Estimates, from a fitted model

For each compound: ML-estimated mean atomic volume [Å³]; ML-estimated Debye temperature [K]; ML-estimated room-temperature thermal conductivity [W/(m K)]; ML-estimated formation enthalpy [eV/atom]
SrWSi$_2$O$_8$: 13.29 436 2.6 -2.89
RhS$_{21}$Sc$_6$: 19.78 335 3.9 -1.36
Sr$_3$Be$_2$P$_4$H$_{10}$O$_{20}$ [No. 2]: 10.27 474 1.5 -2.30
Gd$_2$P$_2$AuO: 18.77 267 1.7 -1.78
Pr2Ta4B5H7O14: 11.31 361 2.2 -2.21
YSnPd: 21.6 271 16 -0.98
Ce$_{0.95}$Cu$_{2.2}$Ge$_2$Pr$_{0.05}$: 17.53 315 15 -0.53
Mo$_3$N$_2$F$_{11}$ [No. 29]: 15.61 213 1.6 -2.11